These notes report only estimates from a machine-learned model of what the named methods would give, not calculations or measurements. Some random noise has been added.

For the dopant-decorated vacancy AlTe2V in diamond-cubic Ge (remark: all defects neutral), the total vacancy-dopant binding energy at the ML-predicted HSE06 hybrid DFT level of theory is 5.3 eV.
Here the binding energy (positive if they attract) (between neutral defects) for La on Ge's site next to Ni on Ge's site in zinc-blende SiGe (F-43m, an ordered alloy) is given by ML-predicted HSE06 hybrid DFT as about 1.3 eV.
Property: interstitial-to-cluster binding energy; system: an interstitial N atom trapped by a vacant site bordered by one Sn in substitutional positions in diamond-cubic germanium (No. 227) (remark: all defects neutral); ML-predicted HSE06 hybrid DFT value: 2.96 eV.
Here the cumulative binding energy for a cluster of three As and one Si substituted next to a vacancy in diamond-cubic Ge (Fd-3m, No. 227) (remark: all defects neutral) is given by ML-predicted HSE06 hybrid DFT as 4.8 eV.
If you need the E_bind (neutral pair from neutral constituents, positive = bound) for an O-on-Ge substitution paired with a Li-on-Ge substitution (OGe–LiGe) in zinc blende Si₀.₅Ge₀.₅ (modeled as an ordered alloy), ML-predicted HSE06 hybrid DFT gives 2.59 eV.
ML-predicted HSE06 hybrid DFT puts the binding energy (positive if they attract) (between neutral defects) for substitutional zirconium paired with substitutional molybdenum (Zr_Si–Mo_Si) in diamond cubic Si at 2.5 eV.
For diamond cubic Si (Fd-3m) containing one B atom in an interstitial position attached to a dopant-vacancy complex of composition BV, the ML-predicted HSE06 hybrid DFT capture energy (drop in energy on adding one neutral interstitial to the neutral cluster) is about 7.05 eV.
The predicted stepwise interstitial binding energy for a vacancy decorated with three B on adjacent substitutional sites in α-Ge with Pd at an interstitial site attached (remark: all defects neutral), using ML-predicted HSE06 hybrid DFT, is about 3.4 eV.
The E_b (energy released on pairing) for neutral defects obtained with ML-predicted HSE06 hybrid DFT for a vacancy of Si next to Ru on Si's site in diamond cubic Si (Fd-3m) is 2.4 eV.
ML-predicted HSE06 hybrid DFT predicts the incremental binding energy (separate cluster and interstitial minus the combined complex, all neutral) for an interstitial Hf atom added to a vacancy whose nearest neighbours include two Bi in diamond cubic Si to be 2.1 eV.
As for the vacancy-centred Si3ZnV cluster in diamond-cubic Ge (Fd-3m), the vacancy-dopant cluster binding energy (amount by which the neutral cluster lies below all its isolated neutral parts) with ML-predicted HSE06 hybrid DFT comes out at 1.5 eV.
Note that the ML-predicted HSE06 hybrid DFT binding energy Eb for neutral pair from neutral constituents (positive means attraction) for Br_Si–Mo_i in Si is about 1.5 eV.
The ML-predicted HSE06 hybrid DFT number for the binding energy (positive if they attract) (between neutral defects) of substitutional Na complexed with a S interstitial in diamond-cubic germanium (Fd-3m, no. 227) is 2.6 eV.
Checked the ML-predicted HSE06 hybrid DFT binding energy Eb (neutral pair from neutral constituents, positive if bound) for a complex of a substitutional Nb atom and a substitutional Br atom (Nb_Ge–Br_Ge) in germanium and got 2.0 eV.
The ML-predicted HSE06 hybrid DFT number for the interstitial-to-cluster binding energy of a monovacancy with one Si substituted in its first shell in diamond-cubic Ge (Fd3̄m) with an extra Mn atom between lattice sites attached (remark: all defects neutral) is 4.2 eV.
Our ML-predicted HSE06 hybrid DFT estimate of the total cluster binding energy for the dopant-decorated vacancy PSb3V in Si-I (remark: all defects neutral) is about 6.3 eV.
The ML-predicted HSE06 hybrid DFT binding energy (positive if they attract) (between neutral defects) for a nearest-neighbor Ca(Ge)–F(Ge) pair in diamond-cubic Ge (Fd-3m) is 3.4 eV.
